{"formula": "monolayer PbI2/Re (10-10)", "xc": "ML-r²SCAN+rVV10 with HSE06 band edges", "remark": "this method failed a lab check", "electron injection barrier [eV]": -0.1}
{"formula": "BaY2O4", "sg": "Pnma, orthorhombic", "case": "magnesium-on-yttrium substitution, growth conditions giving the lowest defect formation energy", "xc": "ML-r²SCAN with HSE06 band edges", "remark": "further charges may be stable", "defect formation energy E^f for a mid-gap Fermi level [eV]": 0.5}
{"formula": "Rb2In4O7", "sg": "P-31m, trigonal", "case": "at a temperature of 300 K", "xc": "ML-r²SCAN", "isotope-pure lattice thermal conductivity (LTC) [W m⁻¹ K⁻¹]": 5}
{"formula": "NaCaP", "sg": "P4/nmm, tetragonal", "case": "(112) surface plane, from the bulk band edges", "xc": "ML-HSE06", "VBM depth below vacuum [eV]": 3.2}
{"formula": "Cu3Sn(PO4)4", "sg": "Pm, monoclinic", "xc": "ML-r²SCANh", "ε_∞": 4.5}
{"formula": "MgZnHg4Te2Se4", "sg": "P-4m2, tetragonal", "xc": "ML-r²SCAN+rVV10", "α_V/3 at 300 K [×10⁻⁶ K⁻¹]": 5}
{"formula": "Tc3As", "sg": "C2/m, monoclinic", "case": "(11-2) surface plane", "xc": "ML-r²SCAN+rVV10", "specific surface energy [J m-2]": 2.0}
{"formula": "Rb2LiSc3S6", "sg": "Cc, monoclinic", "xc": "ML-r²SCAN", "optical dielectric constant calculated with r2SCAN": 5.4}
{"formula": "Ti3Si", "sg": "I-4, tetragonal", "case": "(101) surface plane", "xc": "ML-r²SCAN", "specific surface energy [J m-2]": 2.1}
{"formula": "CuSe", "sg": "P3m1, trigonal", "xc": "ML-r²SCAN", "shear modulus G [GPa]": 16}
{"formula": "amorphous Si38Mg33Al29 oxide", "xc": "ML-r²SCAN", "remark": "a learned potential made the glass", "energy of formation (E_form) [eV atom⁻¹]": -3.0}
{"formula": "Nd3FeGaSe7", "sg": "P63, hexagonal", "case": "(11-20) surface plane, from the bulk band edges", "xc": "ML-HSE06", "remark": "4f levels left out", "VBM depth below vacuum [eV]": 4.4}
{"formula": "Ir", "sg": "Fm-3m", "case": "dilute Zn solute", "xc": "ML-r²SCAN", "solution energy referenced to the solute's elemental chemical potential [eV]": -0.2}
{"formula": "Mg3Ti2SnN6", "sg": "C2/m, monoclinic", "xc": "ML-HSE06", "predicted bandgap [eV]": 2.1}
{"formula": "Rb2Li2SnO4", "sg": "C2/m, monoclinic", "xc": "ML-r²SCAN", "isotopically pure average lattice thermal conductivity at 300 K (r2SCAN, BTE) [W m⁻¹ K⁻¹]": 3.1}
{"formula": "Al2GeO5", "sg": "Pnma, orthorhombic", "case": "(100) surface plane, from the bulk band edges", "xc": "ML-r²SCAN", "VBM depth below vacuum [eV]": 9.0}
{"formula": "InP/MgS on GaAs(001)", "xc": "ML-HSE06+SOC", "remark": "this method failed a lab check", "barrier height for electrons going from InP to MgS [eV]": 0.8}
{"formula": "Mo2B on ZnO (000-1)", "xc": "ML-r²SCAN", "interface energy per unit area [J m-2]": 0.9}
{"formula": "Ga3Ni4AuI4O24", "sg": "P-31c", "xc": "ML-r²SCAN", "static relative permittivity": 11}
{"formula": "Mg(0001) on CeO2(111) (fluorite structure)", "xc": "ML-r²SCAN+rVV10 with HSE06 band edges", "electron injection barrier [eV]": 0.7}
{"formula": "K2Cu2US4", "sg": "C2/m, monoclinic", "xc": "ML-r²SCAN", "hole mass [m0]": 1.9}
{"formula": "RhTe2 on O-terminated diamond (110)", "xc": "ML-r²SCAN with HSE06 band edges", "remark": "this method failed a lab check", "electron injection barrier [eV]": 3.5}
{"formula": "Zr0.47Hf0.46Sc0.07O1.793N0.114 glass", "xc": "ML-r²SCAN", "remark": "a learned potential made the glass", "static dielectric constant ε_0": 22}
{"formula": "Sc6GeP2Se3", "sg": "C2/m, monoclinic", "xc": "ML-vdW-DF-cx", "predicted bandgap [eV]": 0.0}